Calculated results with some random noise added

Calculations on La substituting for Al adjacent to an interstitial H atom in corundum (Al2O3) with approximate HSE06 (remark: the host may rearrange around La_Al–H_i(+3)) yield a transition level above valence band (+3/+2) of 0.08 eV.